Surrogate-model predictions for possibly hypothetical materials (not simulated directly):

Calculations on H37B16Al30C17 glass (density 1.810 g/cm³) with ML-r²SCAN (remark: a learned potential made the glass) yield a total dielectric constant (electronic + ionic) of 8.6.

Calculations on monolayer Sb2Te3 on Ag(100) with ML-r2SCAN+rVV10 yield an unrelaxed work of separation W_sep of 0.85 J/m2.

Calculations on ZnS(110) with a VRh3 overlayer with ML-r²SCAN yield an interface energy E_int of 1.12 J/m2.

With ML-r²SCAN, we obtain for Pa3Ta4Mn2Al9Fe3 (P-62m) an estimated band-gap energy of 0.00 eV.

With ML-r2SCAN and r2SCAN+rVV10, we obtain for Sr2ZnSb2 (Cmc21) an εs of 17.4.

With ML-r²SCAN, we obtain for La2Fe4Al3As (P-4m2) a G-modulus of 37.2 GPa.

Calculations on Ge45Si23Se32 glass with ML-r2SCAN+rVV10 (remark: a learned potential made the glass) yield a Young's modulus of elasticity of 56 GPa.

Calculations on C5H16NO5P (P-1) with ML-r2SCAN+rVV10 yield an effective mass of electrons of 1.00 m_e.

Calculations on Tl2VReGe2WS10 (P-1) with ML-HSE06 yield an estimated band-gap energy of 1.62 eV.

With ML-r2SCAN+rVV10 with HSE06 band edges, we obtain for the Pm-3m CsCl(100)/Amm2 BaTiO3(100) heterojunction a VBO (CsCl relative to BaTiO3) of -0.41 eV.

Calculations on Ba5Bi2Te2S6 (P-3m1) with ML-r2SCAN+rVV10 yield an effective mass of electrons of 0.30 m_e.

Calculations on amorphous Si72Al28 oxynitride with 24% N with an ML model of a learned potential yield a ρ_mass of 2.59 g/cm^3.